Calculated results with some random noise added

Task: estimate the approximate HSE06 result for interstitial C and a single Sb atom replacing Si on neighbouring sites in diamond cubic Si (space group Fd-3m).
Answer: (+1/0) level measured from the valence band maximum 0.73 eV

Task: estimate the approximate HSE06 result for the Ti_Hf substitutional defect in the first coordination shell of a single Sc atom replacing Hf in baddeleyite-type HfO2.
Answer: ε(0/-1) above the valence band maximum 0.23 eV

Task: estimate the approximate HSE06 result for the Ti_Ga substitutional defect as a nearest neighbour of Ca at a site normally held by Ga in β-Ga2O3.
Answer: pair binding energy for a Fermi level at mid-gap 0.85 eV

Task: estimate the approximate r2SCAN result for the +2 state of Fe on interstitial sites in SiC (4H) (remark: At the highest saddle the closed shell isn't the lowest electronic state; If the spin changes on the way, to 4 unpaired electrons, the barrier in r2SCAN could be as low as 2.48 eV; If the spin changes on the way, to 4 unpaired electrons, the barrier in HSE06 could be as low as 2.27 eV; If the spin changes on the way, to 2 unpaired electrons, the barrier in r2SCAN in the smaller cell could be as low as 2.63 eV).
Answer: long-range migration barrier (within the (0 0 1) plane) 2.96 eV